ML-r2SCAN meta-GGA predicts that orthorhombic Zn5RhLa6 [Immm, orthorhombic] has a plasma frequency of 3.14 eV.